Machine-learning estimates for known or invented materials

| Crystal | Space group | Case | Method | Remark | Result |
|---|---|---|---|---|---|
| C10H17ON | P1 | - | ML-HSE06, on the structure from r2SCAN | - | electronic permittivity in HSE06 2.41 |
| NaYO₂ (sodium yttrium oxide) | Pma2, no. 28 | - | ML-r2SCAN meta-GGA | - | static permittivity 12.9 |
| Os(0001) on N-ended TaN(11−21) (ε-TaN structure) | - | - | ML-r2SCAN+rVV10 | this method failed a lab check | work of separation 3.48 J/m² |
| a-Si₀.₇₂Sc₀.₁₈Al₀.₁OxNy (N/(N+O) = 0.4) | - | - | an ML model of a learned potential | - | density 2.87 g/cm³ |
| Sc5Ti3Cu8 | R-3m | - | ML-GGA-PBEsol | - | phonon-limited resistivity at 300 K 67 μΩ cm |
| Li | Fm-3m, no. 225 | dilute solid solution of aluminum | ML-r2SCAN meta-GGA | - | heat of solution from its element -0.25 eV |
| Pm-3m ScPt3(111) on Pmc21 AlGaN2(010) [wurtzite (10-10)] | - | - | ML-r2SCAN+rVV10 with HSE06 band edges | this method failed a lab check | electron barrier 2.29 eV |
| SrTl₂As₂Au₄S₇ | Pmmn, no. 59 | - | ML-PBEsol+U | without LO-TO splitting | top optical phonon 391 cm-1 |
| AgZn₂WO₆ (silver zinc tungsten oxide) | C2/m, no. 12 | native O interstitial | ML-r2SCAN with HSE06 band edges | further charges may be stable | transition level above valence band (+1/0) 0.88 eV |
| SrFIn | Pnma, no. 62 | one fluorine and one indium atom with their lattice sites swapped, charge: 0 | ML-r2SCAN meta-GGA | - | energy to exchange two nearby atoms 1.93 eV |
| MnP2S6 | Pnma | - | ML-r2SCAN meta-GGA | - | hole mass 2.22 m_e |
| Cs4Te3O3 | P21 | (100) surface | ML-r2SCAN+rVV10 | - | surface energy 0.24 J/m2 |
| Y13Ta5Au6O34 | P31m | - | ML-r2SCAN meta-GGA | - | mean electron mass 1.13 m_e |
| I41/amd Mo2N(001) on F-43m ZnSe(110) | - | - | ML-r2SCAN+rVV10 with HSE06 band edges | this method failed a lab check | electron barrier 0.68 eV |
| SrHfO₃/NaSbO₃ heterojunction (substrate: BaSnO₃(001)) | - | - | an ML model of a dielectric-dependent hybrid + spin-orbit coupling | this method failed a lab check | hole barrier from the first layer into the second -0.09 eV |
| NaNbO₃/LaScO₃ heterojunction (substrate: NdGaO₃(001)) | - | - | an ML model of a dielectric-dependent hybrid + spin-orbit coupling | this method failed a lab check | hole barrier from the first layer into the second -0.26 eV |
| Sm3MnAlS7 | P63 | - | ML-r2SCAN meta-GGA | without LO-TO splitting | top optical phonon 477 cm-1 |
| Ni alloyed with C (T = 550 K) | - | - | ML-r2SCAN meta-GGA | - | free energy of segregation to grain boundaries -0.82 eV |
| Ge2Si2IBr | P2/m | (111) surface, from the bulk band edges | ML-HSE06 hybrid DFT | - | ionization energy 5.32 eV |
| AgC3O3N2H3Se | P21/c | - | ML-r2SCAN+D4 | - | predicted band gap 2.72 eV |
| In0.25Ga0.75Sb/In0.5Ga0.5P0.5Sb0.5 on In0.875Al0.125As(001) | - | - | ML-HSE06 + spin-orbit coupling | this method failed a lab check | hole barrier from the first layer into the second 0.53 eV |
| intermetallic Dy₂Ru₂ZnCo₃ | Amm2, no. 38 | neutral Dy vacancy, Dy-rich chemical potentials | ML-r2SCAN meta-GGA | - | defect formation energy 3.42 eV |
| Cu2CoUO6 | Fm-3m | (110) surface, from the bulk band edges | ML-r2SCAN+U | - | ionization energy 6.09 eV |
| AlLa₉Ge₃S₂₁ | R3, no. 146 | native S interstitial, growth conditions most conducive to defect formation | ML-r2SCAN+rVV10 with HSE06 band edges | further charges may be stable | formation energy with Fermi level in mid gap 1.06 eV |